# Properties predicted by machine learning for real and hypothetical materials (not calculations)

When CdTi4O8 (space group I4/m) is calculated with ML-r²SCAN+U, the predicted direct band gap is 0.70 eV.

We ran ML-r²SCAN+U on O12Sn3Ti5 (space group C2/c) and found that its predicted direct band gap is 1.24 eV.

When CsLa5S8 (space group I-4) is calculated with ML-r2SCAN, the predicted direct band gap is 2.46 eV.

We ran ML-HSE06 on Ho2O7Ru2 (space group Fd-3m) (remark: 4f levels left out) and found that its predicted direct band gap is 1.70 eV.

We ran ML-r²SCAN+U on Gd2HfO5 (space group Cmcm) and found that its predicted direct band gap is 4.50 eV.

We ran ML-HSE06 on C11H14PtCoBr4 (space group Cc) and found that its predicted direct band gap is 2.57 eV.

We ran ML-HSE06 on C3H9N3O3 (space group P-1) and found that its predicted direct band gap is 5.61 eV.

We ran ML-HSE06 on trirubidium antimonide (space group P63cm) and found that its predicted direct band gap is 0.69 eV.